The following values are all machine-learning estimates of the named functional's results, rather than calculations or measurements. Some random noise has been added.

This section concerns the defect in germanium made by adding an interstitial C atom to a vacant site bordered by one As in substitutional positions (remark: all defects neutral), whose binding energy of the added interstitial in ML-HSE06 is 3.57 eV.
Going by ML-r2SCAN, the minimum segregation energy (interface minus semiconductor interior, at the most favourable site) for Ni at an interstitial site at the buried interface of Pd2As-covered Si(001) (remark: an idealized interface) should be -0.8 eV.
For the Ga-on-Si substitution at the alpha-FeSi2 (tetragonal)/SiGe(001) interface (remark: an idealized interface), the interfacial segregation energy (energy at the preferred interface site, taking the semiconductor interior as zero) at the ML-r2SCAN level of theory is -0.1 eV.
The ML-HSE06 data give the defect binding energy (pair and separate parts all uncharged, positive means bound) for a complex of interstitial W and the Ti_i defect at nearest-neighbour separation in Si (Fd-3m) as about 1.2 eV.
Based on ML-r2SCAN, the work of separation (relaxed, with the impurity staying on whichever surface gives the lower energy) for W(110) on baddeleyite-type HfO2(001) with Cl at 2/3 monolayer coverage where the two meet (remark: not checked against measurements) is estimated at 0.0 J/m2.
The pair binding energy (neutral charge states, negative if unbound) for one S atom in an interstitial position adjacent to an interstitial vanadium atom in SrTiO3 (I4/mcm), according to ML-HSE06, is 3.56 eV.
ML-r2SCAN puts the dopant segregation energy for a single W interstitial in the interfacial region of Nb3Ge/SiGe(110) (remark: an idealized interface) at -2.31 eV.
For reference, the ML-HSE06 defect binding energy (pair and separate parts all uncharged, positive means bound) for substitutional Cd on the Si site next to a substitutional Li atom in Si (Fd-3m) is 1.72 eV.
For the interstitial trapping energy of one Ta atom in an interstitial position attached to the vacancy-centred ZnV cluster in Ge (Fd-3m) (remark: all defects neutral), ML-HSE06 yields 3.1 eV.
In ML-HSE06, the binding energy (separated minus paired, all defects neutral) associated with rutile SnO2 with F occupying one O site sitting right next to H substituting for O is 1.1 eV.
In this work, the total vacancy-dopant binding energy for a cluster of two Te and two Si substituted next to a vacancy in germanium (remark: all defects neutral) at the ML-HSE06 level is 4.5 eV.
The ML-r2SCAN prediction for the segregation energy (final minus initial energy as the dopant leaves the semiconductor interior for the best interface site) of the LaGe/Ge(001) heterointerface hosting an interstitial Zr atom (remark: an idealized interface) is about -2.45 eV.
Property: pair dissociation energy (energy needed to split the neutral pair into isolated neutral defects); system: wurtzite BeO containing Au on the Be sublattice and one Fe atom in an interstitial position as nearest neighbours; ML-HSE06 value: about 6.8 eV.
For a system consisting of the Er2Pt (relaxed from COD 1524412)/Si(001) interface with Ge occupying one Si site (remark: an idealized interface), the ML-r2SCAN energy of segregation (dopant at the optimal interface site minus dopant in the semiconductor) is about 0.02 eV.
Method: ML-r2SCAN; property: bulk-to-interface transfer energy (dopant energy at the best interface site minus that in the semiconductor); structure: the TiRh3/Si(001) interface with an extra S atom between lattice sites (remark: an idealized interface); value: -4.1 eV.
Question: For vanadium on the Si sublattice as a nearest neighbour of a single Pd interstitial in SiGe, ordered as zinc blende (the real alloy is random), what is the binding energy (cost of moving the two defects far apart, all species neutral) in ML-HSE06? Answer: about 1.3 eV.
The binding energy (cost of moving the two defects far apart, all species neutral) for the 1NN complex of Pt on a host lattice site with one Sr atom in place of a host Ge atom in Ge, according to ML-HSE06, is 1.96 eV.
In ML-r2SCAN, the interface segregation energy (lowest-energy interface site minus semiconductor bulk site) associated with the VSi2/Ge(001) heterointerface hosting interstitial Pd (remark: an idealized interface) is about -2.72 eV.
